Machine-learning estimates, not calculations

At the ML-predicted r2SCAN+rVV10 level, Ibam SiS2(010) on F-43m GaP(100) shows an interface separation energy of 0.34 J m-2. According to ML-predicted r2SCAN+rVV10, tetragonal ScVO<sub>4</sub>(110) with a hexagonal Ti<sub>2</sub>InN(10-10) overlayer (remark: this method failed a lab check: work of separation) has an interface separation energy of 1.27 J m-2. At the ML-predicted r2SCAN+rVV10 level, Pbcn AlTaO4(010) on R-3c FeBO3(10-11) shows an interface separation energy of 1.63 J m-2. At the ML-predicted r2SCAN+rVV10 level, cubic Au(111) with a hexagonal Zr(10-11) overlayer shows an interface separation energy of 3.75 J m-2. At the ML-predicted r2SCAN+rVV10 level, rhombohedral RbNdO<sub>2</sub>(0001) with a hexagonal ZnS(0001)A overlayer shows an interface separation energy of 0.43 J m-2. At the ML-predicted r2SCAN+rVV10 level, R-3c AlF3(10-14) on Ia-3 AgSbF6(110) shows an interface separation energy of 0.76 J m-2. According to ML-predicted r2SCAN+rVV10, tetragonal Ba<sub>4</sub>Sb<sub>2</sub>O(101) with a tetragonal Zr<sub>2</sub>Ni(110) overlayer (remark: this method failed a lab check: work of separation) has an interface separation energy of 1.53 J m-2. At the ML-predicted r2SCAN+rVV10 level, cubic SiGe(110) with a cubic SrCl<sub>2</sub>(110) overlayer shows an interface separation energy of 0.4 J m-2. According to ML-predicted r2SCAN+rVV10, monoclinic Al<sub>2</sub>O<sub>3</sub>(100) with a cubic NdZn(100) overlayer (remark: this method failed a lab check: work of separation) has an interface separation energy of 0.92 J m-2. At the ML-predicted r2SCAN+rVV10 level, tetragonal Pb<sub>2</sub>ZrTiO<sub>6</sub>(110) [perovskite (100)] with a cubic SrF<sub>2</sub>(110) overlayer shows an interface separation energy of 1.41 J m-2. At the ML-predicted r2SCAN+rVV10 level, Pm-3m Ni3Si(110) on Pm-3m Sr3SnO(100) shows an interface separation energy of 2.58 J m-2. At the ML-predicted r2SCAN+rVV10 level, P21/c Ba2Bi2O5(100) on R-3m Bi2Se3(0001) shows an interface separation energy of 0.24 J m-2. At the ML-predicted r2SCAN+rVV10 level, the HfSiO<sub>4</sub>(101)/Ni(111) interface (remark: this method failed a lab check: a work of adhesion's change between two substrates) shows a work of interfacial separation per unit area of 1.46 J m-2. According to ML-predicted r2SCAN+rVV10, I4/mmm Pt2Si(112) on I4/mcm Ta2Si(211) has an interface separation energy of 3.74 J m-2. According to ML-predicted r2SCAN+rVV10, cubic SrS(100) with a cubic Ta<sub>3</sub>Al<sub>2</sub>C(100) overlayer (remark: this method failed a lab check: work of separation) has an interface separation energy of 1.06 J m-2. According to ML-predicted r2SCAN+rVV10, Cmcm ZrSi2(010) on Fd-3m C(111) (remark: this method failed a lab check: work of separation) has an interface separation energy of 5.26 J m-2.